# Approximate values from a learned model for possibly hypothetical materials

C<sub>8</sub>H<sub>2</sub>O<sub>4</sub>Br<sub>4</sub> (space group C2/m) by ML-r2SCAN+rVV10 shifted to the HSE06 gap => lowest photon energy with direct absorption coefficient α<sub>dir</sub> ≥ 10 μm⁻¹ 4.60 eV
Cs3RbMo2O8 (space group P-3m1) by ML-r2SCAN+rVV10 shifted to the HSE06 gap => lowest photon energy with direct absorption coefficient α<sub>dir</sub> ≥ 10 μm⁻¹ 6.17 eV
Cs<sub>2</sub>K<sub>3</sub>Si<sub>5</sub>H<sub>5</sub>O<sub>15</sub> (space group Cmce) by ML-r2SCAN shifted to the HSE06 gap => lowest photon energy with direct absorption coefficient α<sub>dir</sub> ≥ 10 μm⁻¹ 8.20 eV
CaBeAl<sub>2</sub>SiH<sub>6</sub> (space group Pc) by ML-r2SCAN shifted to the HSE06 gap => lowest photon energy with direct absorption coefficient α<sub>dir</sub> ≥ 10 μm⁻¹ 2.96 eV
Lu2S2BrCl (space group Pmm2) by ML-r2SCAN+rVV10 shifted to the HSE06 gap => lowest photon energy with direct absorption coefficient α<sub>dir</sub> ≥ 10 μm⁻¹ 4.60 eV
Ta3SIBr6 (space group P3m1) by ML-r2SCAN+rVV10 shifted to the HSE06 gap => lowest photon energy with direct absorption coefficient α<sub>dir</sub> ≥ 10 μm⁻¹ 1.83 eV
LuV<sub>6</sub>S<sub>8</sub> (space group P2/m) by ML-r2SCAN shifted to the HSE06 gap => lowest photon energy with direct absorption coefficient α<sub>dir</sub> ≥ 10 μm⁻¹ 1.45 eV
Sr<sub>7</sub>Zr<sub>4</sub>Sn<sub>4</sub>PbO<sub>24</sub> (space group P4/n) by ML-r2SCAN shifted to the HSE06 gap => lowest photon energy with direct absorption coefficient α<sub>dir</sub> ≥ 10 μm⁻¹ 5.31 eV
AgTlCo<sub>2</sub>F<sub>8</sub> (space group Cmmm) by ML-r2SCAN+U shifted to the HSE06 gap => lowest photon energy with direct absorption coefficient α<sub>dir</sub> ≥ 10 μm⁻¹ 2.17 eV
Fr<sub>2</sub>Np<sub>3</sub>As<sub>2</sub>AuO<sub>15</sub> (space group P6<sub>3</sub>mc) by ML-r2SCAN shifted to the HSE06 gap => lowest photon energy with direct absorption coefficient α<sub>dir</sub> ≥ 10 μm⁻¹ 3.88 eV
Y2Te2Po (space group Ibam) by ML-r2SCAN+rVV10 shifted to the HSE06 gap => lowest photon energy with direct absorption coefficient α<sub>dir</sub> ≥ 10 μm⁻¹ 2.03 eV
Ba<sub>4</sub>Sb<sub>2</sub>O<sub>9</sub> (space group P2<sub>1</sub>/c) by ML-r2SCAN shifted to the HSE06 gap => lowest photon energy with direct absorption coefficient α<sub>dir</sub> ≥ 10 μm⁻¹ 5.60 eV
Ba2CaGa2P4 (space group C2/m) by ML-r2SCAN+rVV10 shifted to the HSE06 gap => lowest photon energy with direct absorption coefficient α<sub>dir</sub> ≥ 10 μm⁻¹ 2.21 eV
C<sub>28</sub>H<sub>24</sub>MnN<sub>18</sub> (space group P-1) by ML-r2SCAN+rVV10 shifted to the HSE06 gap => lowest photon energy with direct absorption coefficient α<sub>dir</sub> ≥ 10 μm⁻¹ 5.05 eV
Li2IrS3 (space group C2/m) by ML-r2SCAN shifted to the HSE06 gap => lowest photon energy with direct absorption coefficient α<sub>dir</sub> ≥ 10 μm⁻¹ 1.14 eV
Bi<sub>2</sub>MnO<sub>4</sub> (space group I4<sub>1</sub>/amd) by ML-r2SCAN+U shifted to the HSE06 gap => lowest photon energy with direct absorption coefficient α<sub>dir</sub> ≥ 10 μm⁻¹ 3.58 eV
Fr2TlIn2Ag4F13 (space group P212121) by ML-r2SCAN shifted to the HSE06 gap => lowest photon energy with direct absorption coefficient α<sub>dir</sub> ≥ 10 μm⁻¹ 5.34 eV
Li<sub>5</sub>MnCl<sub>8</sub> (space group Cmmm) by ML-r2SCAN+U+rVV10 shifted to the HSE06 gap => lowest photon energy with direct absorption coefficient α<sub>dir</sub> ≥ 10 μm⁻¹ 3.27 eV
Ge<sub>2</sub>H<sub>5</sub>Br<sub>9</sub>O (space group P2<sub>1</sub>/c) by ML-r2SCAN+rVV10 shifted to the HSE06 gap => lowest photon energy with direct absorption coefficient α<sub>dir</sub> ≥ 10 μm⁻¹ 4.13 eV
Sc<sub>4</sub>V<sub>2</sub>O<sub>11</sub> (space group P1) by ML-r2SCAN+rVV10 shifted to the HSE06 gap => lowest photon energy with direct absorption coefficient α<sub>dir</sub> ≥ 10 μm⁻¹ 4.34 eV
Ba3YU2O9 (space group Cm) by ML-r2SCAN shifted to the HSE06 gap => lowest photon energy with direct absorption coefficient α<sub>dir</sub> ≥ 10 μm⁻¹ 3.30 eV
LiAcBiH (space group P4/nmm) by ML-r2SCAN shifted to the HSE06 gap => lowest photon energy with direct absorption coefficient α<sub>dir</sub> ≥ 10 μm⁻¹ 1.84 eV
BaYb2O4 (space group Fd-3m) by ML-r2SCAN shifted to the HSE06 gap => lowest photon energy with direct absorption coefficient α<sub>dir</sub> ≥ 10 μm⁻¹ 5.43 eV
ordered CaSe<sub>0.5</sub>S<sub>0.5</sub> (space group P3m1) by ML-r2SCAN+rVV10 shifted to the HSE06 gap => lowest photon energy with direct absorption coefficient α<sub>dir</sub> ≥ 10 μm⁻¹ 4.37 eV
Cs<sub>2</sub>Hf(BO<sub>3</sub>)<sub>2</sub> (space group R-3m) by ML-r2SCAN shifted to the HSE06 gap => lowest photon energy with direct absorption coefficient α<sub>dir</sub> ≥ 10 μm⁻¹ 7.18 eV
CaYScTe<sub>4</sub> (space group I-42m) by ML-r2SCAN+rVV10 shifted to the HSE06 gap => lowest photon energy with direct absorption coefficient α<sub>dir</sub> ≥ 10 μm⁻¹ 2.25 eV
Rb<sub>5</sub>Na<sub>5</sub>Li<sub>2</sub>F<sub>12</sub> (space group R-3) by ML-r2SCAN shifted to the HSE06 gap => lowest photon energy with direct absorption coefficient α<sub>dir</sub> ≥ 10 μm⁻¹ 9.13 eV
LaDyAl2O6 (space group Pmc21) by ML-r2SCAN shifted to the HSE06 gap => lowest photon energy with direct absorption coefficient α<sub>dir</sub> ≥ 10 μm⁻¹ 7.17 eV
GdAlV<sub>2</sub>O<sub>8</sub> (space group I-4m2) by ML-r2SCAN shifted to the HSE06 gap => lowest photon energy with direct absorption coefficient α<sub>dir</sub> ≥ 10 μm⁻¹ 4.83 eV
Na<sub>2</sub>KInCl<sub>6</sub> (space group R3) by ML-r2SCAN+rVV10 shifted to the HSE06 gap => lowest photon energy with direct absorption coefficient α<sub>dir</sub> ≥ 10 μm⁻¹ 5.73 eV
potassium hexafluoroniobate(V) (KNbF<sub>6</sub>) (space group Fm-3m) by ML-r2SCAN shifted to the HSE06 gap => lowest photon energy with direct absorption coefficient α<sub>dir</sub> ≥ 10 μm⁻¹ 8.21 eV
CsSnTe<sub>3</sub> (space group P-1) by ML-r2SCAN+rVV10 shifted to the HSE06 gap => lowest photon energy with direct absorption coefficient α<sub>dir</sub> ≥ 10 μm⁻¹ 1.90 eV